Within ML-r2SCAN+rVV10 with HSE06 band edges, the tantalum diselenide–1L-ZrNCl interface (remark: this method failed a lab check) is found to have an electron barrier of 0.99 eV.

La₀.₅Y₀.₅GaO₃/lanthanum yttrium oxide (substrate: PbZrO₃(001)) was studied in an ML model of a dielectric-dependent hybrid + SOC (remark: this method failed a lab check), where its hole barrier from the first layer into the second equals 0.09 eV.

Within ML-DFT (r2SCAN), a neutral aluminum vacancy in Sr₅Ni₂Al₃ (Cmcm) (aluminum-rich environment) is found to have a formation energy of 1.56 eV.

Mg₃TeSe₂ (P1̄) was studied in ML-r2SCAN and r2SCAN+rVV10, where its electronic permittivity equals 5.00.